Surrogate-model predictions for known or invented materials (not calculations).

We ran ML-DFT (r2SCAN) on an AlNb(011) slab in #71 and found that its WF is 4.24 eV.